## SrAuAs [P63/mmc]
ML-PBEsol + SOC results
resistivity at 300 K: 56 μΩ cm

## Na-Y-Hg compound Na₂Y₂Hg₃ [#139]
ML-DFT (r2SCAN) results
resistivity at 300 K: 40.3 μΩ cm

## Y3Cu2Ga4 [C2/m]
ML-DFT (r2SCAN) results
resistivity at 300 K: 39.9 μΩ cm

## Sc₆AsP₂Se₂S [#166]
ML-DFT-PBEsol results
resistivity at 300 K: 21.1 μΩ cm

## zirconium gallium silicide (Zr₅Ga₄Si₆) [#139]
ML-DFT (r2SCAN) results
resistivity at 300 K: 27.5 μΩ cm

## TiAg2Al5 [P4/mmm]
ML-DFT-PBEsol results
resistivity at 300 K: 12.2 μΩ cm

## aluminum indium germanide (Al₂InGe₂) [#127]
ML-DFT (r2SCAN) results
resistivity at 300 K: 20.6 μΩ cm

## yttrium platinum arsenide (YPtAs) [#194]
ML-DFT (r2SCAN) results
resistivity at 300 K: 46.2 μΩ cm

## calcium manganese copper germanide (Ca₉Mn₃Cu₂₁Ge₁₃) [#44]
ML-DFT-PBEsol results
resistivity at 300 K: 60 μΩ cm

## thorium rhodium phosphide (Th₂RhP) [#63]
ML-DFT (r2SCAN) results
resistivity at 300 K: 41.2 μΩ cm

## Sr-Pd-In compound SrPd₄In [#216]
ML-PBEsol + SOC results
resistivity at 300 K: 32.3 μΩ cm

## LaCuPO [P4/nmm]
ML-DFT (r2SCAN) results
resistivity at 300 K: 45.8 μΩ cm

## SrO2Ge2 [I4/mmm]
ML-DFT (r2SCAN) results
resistivity at 300 K: 30.2 μΩ cm

## Ca-Ni-Sn compound CaNi₂Sn₄ [#71]
ML-DFT (r2SCAN) results
resistivity at 300 K: 20.2 μΩ cm

## Pr-Cu-Au compound PrCu₂Au₂ [#139]
ML-DFT (r2SCAN) results
resistivity at 300 K: 17.9 μΩ cm

## Er-Ir-Al compound Er₃Ir₃Al₈ [#71]
ML-DFT (r2SCAN) results
resistivity at 300 K: 52 μΩ cm

## Ag5Zn [P4/mmm]
ML-DFT (r2SCAN) results
resistivity at 300 K: 3.79 μΩ cm

## W-Co-Au compound W₂CoAu₃ [#99]
ML-DFT-PBEsol results
resistivity at 300 K: 20.8 μΩ cm

## Hf3AsS3 [P63/m]
ML-PBEsol + SOC results
resistivity at 300 K: 68 μΩ cm

## Ca2MgZnHg2 [P63mc]
ML-DFT (r2SCAN) results
resistivity at 300 K: 27.9 μΩ cm

## yttrium tin bismuth nitride (Y₄SnBiN) [#63]
ML-DFT (r2SCAN) results
resistivity at 300 K: 82 μΩ cm

## Ti-Zn-Sn compound Ti₃ZnSn₂ [#164]
ML-DFT-PBEsol results
resistivity at 300 K: 59 μΩ cm

## Ti-Mn-Pd compound TiMnPd₄ [#47]
ML-DFT (r2SCAN) results
resistivity at 300 K: 19.7 μΩ cm

## tantalum carbide (TaC₃) [#139]
ML-PBEsol + SOC results
resistivity at 300 K: 16.0 μΩ cm